Surrogate-model predictions

formula  functional  remark  W_sep [J/m²]
Cmcm YGe (111)/Pnma GeS (100)  surrogate r²SCAN+rVV10  this method failed a lab check: work of separation  0.9
Cmmm Ta5B6 (010)/Fm-3m TaC (100)  surrogate r²SCAN+rVV10  -  5.02
C2/m Ni3Sn4 (20-1)/R-3m RbHoS2 (0001)  surrogate r²SCAN+rVV10  this method failed a lab check: work of separation  0.43
Fd-3m LaPt2 (110)/Pnma YScO3 (001)  surrogate r²SCAN+rVV10  this method failed a lab check: work of separation  1.88
Pa-3 CuS2 (110)/P6_3mc ZnO (11-20)  surrogate r²SCAN+rVV10  this method failed a lab check: work of separation  0.7
Ba (110) bonded to rutile-structured IrO2 (110)  surrogate r²SCAN+rVV10  this method has passed no lab check, and failed one on pairs that react  3.47
Pbam Ru5Si3 (110)/P4/mmm CoPt (100)  surrogate r²SCAN+rVV10  -  4.28
Pm-3m ScRh3(110) on Fm-3m Li2Te(110)  surrogate r²SCAN+rVV10  this method failed a lab check: work of separation  1.54
P-4m2 HgCdTe2 (112) [zincblende (110)]/Fm-3m MgS (100)  surrogate r²SCAN+rVV10  -  0.24
I4/mmm ZrAl3 (001)/Pm-3m RbAu (100)  surrogate r²SCAN+rVV10  this method failed a lab check: work of separation  1.72
P-3m1 HfSe2(0001) on P4mm PbTiO3(100)  surrogate r²SCAN+rVV10  -  0.39
P4mm BaTiO3(100) on Pm-3m KMgH3(100)  surrogate r²SCAN+rVV10  -  0.96
R-3m NiCl2(0001) on P-3m1 MgBr2(0001)  surrogate r²SCAN+rVV10  -  0.21
V(110) on MoN-ended MoN(11−20) (δ-MoN structure)  surrogate r²SCAN+rVV10  this method has passed no lab check, and failed one on pairs that react  5.26
P4/mmm CuAu(101) on Pmmn TaNi3(010)  surrogate r²SCAN+rVV10  -  3.53
Fd-3m LaPt2 (111)/Fm-3m YSe (100)  surrogate r²SCAN+rVV10  -  1.55
Immm V3B4(001) on Fm-3m LiF(100)  surrogate r²SCAN+rVV10  this method failed a lab check: work of separation  0.56
P6_3mc PbI2 (0001) [4H polytype]/F-43m GaAs (111)B  surrogate r²SCAN+rVV10  -  0.21
P4/mmm NbIr (100)/R-3m Ba2PCl (01-12)  surrogate r²SCAN+rVV10  this method failed a lab check: work of separation  1.47
Al(001) on PtCoO2(11−20) (delafossite structure)  surrogate r²SCAN+rVV10  this method has passed no lab check, and failed one on pairs that react  3.32
Pbcn Mo2C (010)/I4/m Ti5Se4 (110)  surrogate r²SCAN+rVV10  -  2.57
Pm-3m TbMg (110)/F-43m SiGe (110)  surrogate r²SCAN+rVV10  this method failed a lab check: work of separation  2.59
Pnma Ni2Si (100)/P-6m2 TaN (10-11)  surrogate r²SCAN+rVV10  -  4.46
P-42_1c Pd4Se (100)/Im-3m V (110)  surrogate r²SCAN+rVV10  -  4.92